Machine-learning estimates, not calculations

surrogate r2SCAN+rVV10 gives P2/c GdTaO4(001) on R-3c LaAlO3(01-12) an ideal work of separation (W_sep) of 2.04 J m-2.
surrogate r2SCAN+rVV10 gives the monoclinic MoO2 (100)/cubic ScPt (111) interface an ideal work of separation (W_sep) of 2.2 J m-2.